1. La2Hf2O7(110) grown on WS2(0001): ML-r2SCAN+rVV10 with HSE06 band edges valence band discontinuity ΔEv (positive if higher in the film) -1.12 eV
2. Na2Te(110) grown on SnTe(110): ML-r2SCAN+rVV10 with HSE06 band edges valence band discontinuity ΔEv (positive if higher in the film) -1.65 eV
3. cubic CdS(111)A grown on Mg4Ta2O9(0001): ML-r2SCAN+rVV10 with HSE06 band edges valence band discontinuity ΔEv (positive if higher in the film) 1.59 eV
4. NaHoS2(10-14) grown on Y3Al5O12(110): ML-r2SCAN+rVV10 with HSE06 band edges (remark: 4f levels left out) valence band discontinuity ΔEv (positive if higher in the film) 1.98 eV
5. P42/mnm MnO2(101) on R-3m SrZrN2(10-14): ML-r2SCAN+rVV10 with HSE06 band edges valence band discontinuity ΔEv (positive if higher in the film) -1.14 eV
6. hexagonal CdS(10-10) grown on CdTe(110): ML-r2SCAN+rVV10 with HSE06 band edges valence band discontinuity ΔEv (positive if higher in the film) -0.95 eV
7. rhombohedral BaTiO3(11-20) grown on orthorhombic perovskite BaTiO3(010): ML-r2SCAN+rVV10 with HSE06 band edges valence band discontinuity ΔEv (positive if higher in the film) -0.06 eV
8. TeO2(101) grown on InAs(111)A: ML-r2SCAN+rVV10 with HSE06 band edges valence band discontinuity ΔEv (positive if higher in the film) -2.37 eV
9. R-3m RbHoSe2(10-11) on R-3c LaAlO3(10-14): ML-r2SCAN+rVV10 with HSE06 band edges (remark: 4f levels left out) valence band discontinuity ΔEv (positive if higher in the film) 2.23 eV
10. Li2CeP2(0001) grown on Ca2Ge(100): ML-r2SCAN+rVV10 with HSE06 band edges valence band discontinuity ΔEv (positive if higher in the film) -1.27 eV
11. InS(100) grown on MgGeP2(001): ML-r2SCAN+rVV10 with HSE06 band edges valence band discontinuity ΔEv (positive if higher in the film) -0.77 eV
12. BaTe3(001) grown on Ba5Ta4O15(0001): ML-r2SCAN+rVV10 with HSE06 band edges valence band discontinuity ΔEv (positive if higher in the film) -0.09 eV
13. SiSe2(100) grown on HfO2(010) (Pbca): ML-r2SCAN+rVV10 with HSE06 band edges valence band discontinuity ΔEv (positive if higher in the film) 1.69 eV
14. BaHI(001) grown on Bi2O2Se(103): ML-r2SCAN+rVV10 with HSE06 band edges valence band discontinuity ΔEv (positive if higher in the film) -0.30 eV
15. ZnSe(110) grown on trigonal GeO2(10-10): ML-r2SCAN+rVV10 with HSE06 band edges valence band discontinuity ΔEv (positive if higher in the film) 2.55 eV
16. I41/amd ZrSiO4(100) on Ia-3 Gd2O3(110): ML-r2SCAN+rVV10 with HSE06 band edges (remark: 4f levels left out) valence band discontinuity ΔEv (positive if higher in the film) -0.89 eV